compound	symmetry	case	method	remark	result
InP(110) covered by PtCoO2	-	-	ML-r2SCAN	-	γ_int -1.7 J/m2
Ta3IrS8 bilayer	-	-	ML-r2SCAN+rVV10	this method failed a lab check	energy per unit area required to separate the layers 0.34 J/m2
junction between In0.6875Ga0.3125As and Al0.375Ga0.625As0.0625Sb0.9375 grown on InP(001)	-	-	ML-HSE06 + SOC	this method failed a lab check	conduction-band offset (Al0.375Ga0.625As0.0625Sb0.9375 minus In0.6875Ga0.3125As) 1.0 eV
γ-nickel	-	Ni diffusion via vacancies, path: the easiest	ML-r2SCAN on a learned potential's paths	-	migration energy barrier 1.2 eV
BaSrZrHfO6	F-43m	-	ML-HSE06	-	estimated bandgap 5.0 eV
Zr5Fe5Cu2Ni15As (113) surface	P4mm, No. 99	-	ML-r2SCAN	-	surface formation energy 2.1 J/m2
Fm-3m K2O(111) on P63/mmc LaSeF(0001)	-	-	ML-r2SCAN+rVV10	this method failed a lab check	work per unit area to separate the interface into two free surfaces 1.1 J/m2
Ca2La2FeP4	Pnma	-	ML-r2SCAN+rVV10	-	formation energy -1.3 eV/atom
La2AuZn3	Pmm2, No. 25	-	ML-r2SCAN+rVV10	-	K_0 68 GPa
V6Mo5Mn (100) surface	Immm, No. 71	-	ML-r2SCAN	-	surface formation energy 2.8 J/m2
Cu2ZnGeO2S2	P21212	-	ML-r2SCAN+rVV10	-	shear elastic modulus 34 GPa
junction between BaSnO3 and AgTa0.25Sb0.75O3 grown on LaAlO3(001)	-	-	an ML model of a dielectric-dependent hybrid + SOC	this method failed a lab check	conduction-band offset (AgTa0.25Sb0.75O3 minus BaSnO3) -0.5 eV